According to ML-DFT (r2SCAN), amorphous Ge$_{32.2}$Ti$_{4.8}$O$_{40.9}$N$_{22}$ (remark: a learned potential made the glass) has an estimated gap with tail states of 2.23 eV. At the ML-r²SCAN+D3 level, amorphous S-Ge-Se-Si-Sb (31 at.% Ge, 11 at.% Se, 7 at.% Si and 3 at.% Sb, balance S) (remark: a learned potential made the glass) shows an estimated gap without tail states of 2.02 eV. At the ML-hybrid DFT (HSE06) level, amorphous Si87Ta9Ti4 oxide (remark: a learned potential made the glass) shows an estimated gap with tail states of 5.55 eV. According to ML-hybrid DFT (HSE06), amorphous titanium silicon lanthanum tantalum oxide (Ti$_{0.5}$Si$_{0.25}$La$_{0.15}$Ta$_{0.1}$O$_{1.975}$) (remark: a learned potential made the glass) has an estimated gap with tail states of 4.39 eV. At the ML-r²SCAN+D3 level, amorphous S-Te-As-Ge (24 at.% Te, 12 at.% As and 11 at.% Ge, balance S) (remark: a learned potential made the glass) shows an estimated gap without tail states of 1.58 eV. At the ML-DFT (r2SCAN) level, amorphous Si$_{30.2}$Sc$_{6.2}$O$_{51.5}$N$_{12.1}$ (remark: a learned potential made the glass) shows an estimated gap with tail states of 3.45 eV. At the ML-DFT (r2SCAN) level, amorphous Si55Cu40Ti5 oxide (remark: a learned potential made the glass) shows an estimated gap with tail states of 3.07 eV. According to ML-r²SCAN+D3, amorphous Se-Ge-Sb-As (39 at.% Ge, 9 at.% Sb and 8 at.% As, balance Se) (remark: a learned potential made the glass) has an estimated gap without tail states of 1.33 eV. According to ML-DFT (r2SCAN), amorphous Si$_{34.1}$Mg$_{2.2}$O$_{50.3}$N$_{13.4}$ (remark: a learned potential made the glass) has an estimated gap with tail states of 3.89 eV. According to ML-DFT (r2SCAN), amorphous silicon lanthanum aluminum oxide (Si$_{0.55}$La$_{0.32}$Al$_{0.13}$O$_{1.775}$) (remark: a learned potential made the glass) has an estimated gap with tail states of 4.50 eV. According to ML-hybrid DFT (HSE06), amorphous Te-Sb-Si (20 at.% Sb and 15 at.% Si, balance Te) (remark: a learned potential made the glass) has an estimated gap without tail states of 1.49 eV. At the ML-hybrid DFT (HSE06) level, amorphous Si$_{32}$Ta$_{4.8}$O$_{37.9}$N$_{25.3}$ (remark: a learned potential made the glass) shows an estimated gap with tail states of 3.32 eV. According to ML-DFT (r2SCAN), amorphous Si78Y22 oxide (remark: a learned potential made the glass) has an estimated gap with tail states of 4.79 eV. According to ML-DFT (r2SCAN), amorphous aluminum strontium silicon oxide (Al$_{0.54}$Sr$_{0.33}$Si$_{0.13}$O$_{1.4}$) (remark: a learned potential made the glass) has an estimated gap with tail states of 3.99 eV. According to ML-r²SCAN+D3, amorphous Se-Ge-Al (26 at.% Ge and 20 at.% Al, balance Se) (remark: a learned potential made the glass) has an estimated gap without tail states of 1.91 eV. According to ML-hybrid DFT (HSE06), amorphous As38Sc32Y30 oxide (remark: a learned potential made the glass) has an estimated gap with tail states of 4.94 eV. According to ML-hybrid DFT (HSE06), amorphous S-Ga-Sb (20 at.% Ga and 8 at.% Sb, balance S) (remark: a learned potential made the glass) has an estimated gap without tail states of 2.06 eV. At the ML-DFT (r2SCAN) level, amorphous Te$_{22}$Y$_{11}$Al$_{3.7}$O$_{57.6}$N$_{5.7}$ (remark: a learned potential made the glass) shows an estimated gap with tail states of 2.55 eV. At the ML-DFT (r2SCAN) level, amorphous Sr46Si31Mn23 oxide (remark: a learned potential made the glass) shows an estimated gap with tail states of 2.96 eV. According to ML-r²SCAN+D3, amorphous S-Ge-Si (18 at.% Ge and 15 at.% Si, balance S) (remark: a learned potential made the glass) has an estimated gap without tail states of 2.54 eV. According to ML-DFT (r2SCAN), amorphous Si-La-O (cation ratio Si:La = 93:7) (remark: a learned potential made the glass) has an estimated gap with tail states of 4.86 eV. According to ML-DFT (r2SCAN), amorphous Si$_{31.1}$Sr$_{6.3}$Ti$_{2}$O$_{37}$N$_{23.6}$ (remark: a learned potential made the glass) has an estimated gap with tail states of 2.33 eV. At the ML-hybrid DFT (HSE06) level, amorphous aluminum tantalum silicon oxide (Al$_{0.54}$Ta$_{0.3}$Si$_{0.16}$O$_{1.88}$) (remark: a learned potential made the glass) shows an estimated gap with tail states of 4.99 eV. At the ML-DFT (r2SCAN) level, amorphous Ga57Al43 oxynitride with 10% N (remark: a learned potential made the glass) shows an estimated gap with tail states of 2.98 eV. According to ML-hybrid DFT (HSE06), amorphous Al$_{26}$La$_{17.3}$O$_{40.3}$N$_{16.4}$ (remark: a learned potential made the glass) has an estimated gap with tail states of 3.74 eV. According to ML-hybrid DFT (HSE06), amorphous S-Te-As-Sb (27 at.% Te, 25 at.% As and 14 at.% Sb, balance S) (remark: a learned potential made the glass) has an estimated gap without tail states of 1.76 eV. At the ML-hybrid DFT (HSE06) level, amorphous Se-Si-Sb (29 at.% Si and 7 at.% Sb, balance Se) (remark: a learned potential made the glass) shows an estimated gap without tail states of 2.76 eV. According to ML-r²SCAN+D3, amorphous S-Sb-Se-Ge (22 at.% Sb, 7 at.% Se and 6 at.% Ge, balance S) (remark: a learned potential made the glass) has an estimated gap without tail states of 1.69 eV. At the ML-DFT (r2SCAN) level, amorphous La$_{20.3}$Si$_{13.4}$Al$_{4.6}$O$_{56.8}$N$_{4.9}$ (remark: a learned potential made the glass) shows an estimated gap with tail states of 3.81 eV. According to ML-hybrid DFT (HSE06), amorphous Si-Y-O (cation ratio Si:Y = 83:17) (remark: a learned potential made the glass) has an estimated gap with tail states of 6.00 eV. At the ML-hybrid DFT (HSE06) level, amorphous aluminum silicon scandium oxide (Al$_{0.51}$Si$_{0.35}$Sc$_{0.14}$O$_{1.675}$) (remark: a learned potential made the glass) shows an estimated gap with tail states of 5.57 eV. According to ML-hybrid DFT (HSE06), amorphous Al$_{20.3}$Si$_{20.3}$O$_{35.6}$N$_{23.7}$ (remark: a learned potential made the glass) has an estimated gap with tail states of 4.30 eV.